# Properties predicted by machine learning for materials that may not exist

compound	space group	system	method	tunnelling percent of conductivity
PdSO3	P21/m	at 300 kelvin	ML-r2SCAN+rVV10	3.4
Na3HgS10	Pma2	at 300 kelvin	ML-r2SCAN+rVV10	46.5
Sr6Co(AuN2)2N3	P21212	at 300 kelvin	ML-r²SCAN	9.0
BiMn2O2(AsO4)	Pnma	at 300 kelvin	ML-r2SCAN+U	33.7
La2(SiN2)3	C2/m	at 300 kelvin	ML-r²SCAN	5.0
Mg2OSe	Cmc21	at 300 kelvin	ML-r²SCAN	2.9
KBe4P3	R-3m	at 300 kelvin	ML-r2SCAN+rVV10	1.7
YSbO3	R-3	at 300 kelvin	ML-r2SCAN+rVV10	2.3
TeSeO3	C2/m	at 300 K	ML-r2SCAN+rVV10	16.9
NbCu2Hg2PO9	Pna21	at 300 kelvin	ML-r²SCAN	42.3
CuGaZrS4	Imma	at 300 kelvin	ML-r²SCAN	12.4
melilite-type Gd2Be2GeO7	-	at 300 kelvin	ML-r²SCAN	7.1
Pd2OCl2	P41212	at 300 K	ML-r²SCAN	2.8
MgCoO3	P-1	at 300 kelvin	ML-r2SCAN+U	1.3
Mn12Ni3PdSe4O12	Cm	at 300 K	ML-r²SCAN	15.3
CaGa2TiO6	R3	at 300 kelvin	ML-r²SCAN	15.1
InSc3N4	Cm	at 300 K	ML-r²SCAN	0.6
BaLa2Se4	R3c	at 300 K	ML-r2SCAN+rVV10	16.4
SnMgMnS3	P21/m	at 300 K	ML-r²SCAN	17.1
LaNaOTe	P4/nmm	at 300 kelvin	ML-r²SCAN	2.7
C8H12N12	P21/c	at 300 kelvin	ML-r²SCAN	14.4
Mg3FeGe2O8	Pmc21	at 300 kelvin	ML-r2SCAN+U	4.7
AsO2	Pnma	at 300 kelvin	ML-r2SCAN+rVV10	11.0
GdSbTe3	Pnma	at 300 kelvin	ML-r2SCAN+rVV10	14.3
GaZr2(PO4)3	P1	at 300 kelvin	ML-r2SCAN+U	45.3
Sn2NbAsP6O24	R3	at 300 kelvin	ML-r²SCAN	38.6
CaHfS3	Cmcm	at 300 kelvin	ML-r²SCAN	6.4
Ba2YbNbO6	I4/m	at 300 kelvin	ML-r²SCAN	19.1
AsPO5	P212121	at 300 kelvin	ML-r²SCAN	3.6
Nd2MgHfO6	R-3m	at 300 kelvin	ML-r²SCAN	26.7
SrSc2O4	Fd-3m	at 300 kelvin	ML-r²SCAN	8.6
Y2Te2Se	P-3m1	at 300 K	ML-r²SCAN	2.8